Estimates for ideal, clean interfaces

We ran ML-predicted r²SCAN+rVV10 on AlAs (110) with a Mo3B2 (100) overlayer (remark: this method failed a lab check: work of separation) and found that its work of separation is 2.62 J/m².
When Ti3SiC2 (10-12) with a Mg (10-11) overlayer is calculated with ML-predicted r²SCAN+rVV10, the work of separation is 2.27 J/m².
When Zr9S2 (001) with a WB (001) overlayer is calculated with ML-predicted r²SCAN+rVV10, the work of separation is 4.07 J/m².
We ran ML-predicted r²SCAN+rVV10 on Fm-3m Ag(111) on I4/mmm Gd2BiO2(103) and found that its work of separation is 1.14 J/m².
We ran ML-predicted r²SCAN+rVV10 on MgCO3 (10−14) with a CuZn (110) overlayer (remark: this method failed a lab check: a work of adhesion's change between two substrates) and found that its work of separation is 0.46 J/m².
We ran ML-predicted r²SCAN+rVV10 on CdCN2 (01-12) with a Ta2Te3 (20-1) overlayer (remark: this method failed a lab check: work of separation) and found that its work of separation is 0.37 J/m².
When RbHoS2 (0001) with a TiSi (210) overlayer is calculated with ML-predicted r²SCAN+rVV10 (remark: this method failed a lab check: work of separation), the work of separation is 0.28 J/m².
When CoGe (110) with a Tm (10-10) overlayer is calculated with ML-predicted r²SCAN+rVV10, the work of separation is 3.63 J/m².
When Cmcm V2B3(111) on Fm-3m Ag(110) is calculated with ML-predicted r²SCAN+rVV10, the work of separation is 2.23 J/m².
When Dy (10-11) with an Os (10-10) overlayer is calculated with ML-predicted r²SCAN+rVV10, the work of separation is 4.29 J/m².
We ran ML-predicted r²SCAN+rVV10 on Ti (10-10) with a fcc Co (110) overlayer and found that its work of separation is 5.39 J/m².
When Mg2V2O7 (001) with a Ta (110) overlayer is calculated with ML-predicted r²SCAN+rVV10 (remark: this method failed a lab check: work of separation), the work of separation is 2.36 J/m².
We ran ML-predicted r²SCAN+rVV10 on P4/mbm YB4(100) on Amm2 BaTiO3(010) (remark: this method failed a lab check: work of separation) and found that its work of separation is 1.13 J/m².
We ran ML-predicted r²SCAN+rVV10 on Pm-3m NiAl(110) on Pnma NiGe(101) and found that its work of separation is 2.97 J/m².
When Cu2CdGeTe4 (001) with a RuAl (100) overlayer is calculated with ML-predicted r²SCAN+rVV10 (remark: this method failed a lab check: work of separation), the work of separation is 3.26 J/m².
When Ba2PdF6 (100) with an AlB2 (10-11) overlayer is calculated with ML-predicted r²SCAN+rVV10 (remark: this method failed a lab check: work of separation), the work of separation is 1.53 J/m².